- Sr2ThMg2As4 (P21212): ML-r2SCAN meta-GGA bulk modulus 53 GPa
- SnO2 (110) with a Pt (001) overlayer: ML-r2SCAN+rVV10 with HSE06 band edges electron barrier 0.23 eV
- TlO (C2/c): ML-r2SCAN meta-GGA shear modulus 19.6 GPa
- Tb8Cu3Te16 (P1): ML-r2SCAN+rVV10 (remark: 4f levels left out) predicted band gap 0.00 eV
- La0.5Y0.5Al0.75Sc0.25O3–KTaxNb1−xO3 (x = 0.25) heterointerface (substrate: NdScO3(001)): an ML model of a dielectric-dependent hybrid + spin-orbit coupling (remark: this method failed a lab check) hole barrier from the first layer into the second -0.22 eV
- LaAsS3 (Pna21): ML-r2SCAN+rVV10 (remark: without LO-TO splitting) top optical phonon 364 cm-1
- LaMnThOsO7(152) surface (Imm2): ML-r2SCAN+U+rVV10 surface energy 1.36 J/m2
- Rh3Sn2Ge (P-6): ML-r2SCAN meta-GGA energy of formation -0.48 eV/atom
- LiCaUF8 (I-4), for T = 300 K: ML-r2SCAN+U isotopically pure lattice thermal conductivity 1.65 W/(m K)
- C13H11ZnCl2NO5 (P21): ML-r2SCAN+rVV10 hole mass 9.5 m_e
- Ir9Ge4B2(110) surface (Pm): an ML model of the study of adsorption in HSE06+D4 (starting from r2SCAN's structures) adsorption energy of H2O by HSE06+D4 -0.71 eV
- ML MoS2 on a TaS2 electrode: ML-r2SCAN+rVV10 unrelaxed work of separation 0.32 J/m²
- Ca2RhAu3 (R-3m): ML-r2SCAN meta-GGA predicted band gap 0.00 eV
- amorphous SiO2/HfO2 with a mixed-oxide dipole layer (50% Mo, 50% Sn): ML-r2SCAN meta-GGA (remark: a learned potential made the glass; this method failed a lab check; the HfO2 is largely crystalline) threshold shift -0.174 V
- NaCoF5 (C2/c): ML-r2SCANh predicted band gap 2.68 eV
- CeYGeCl2 (P3m1): ML-r2SCAN+rVV10 mean electron mass 0.45 m_e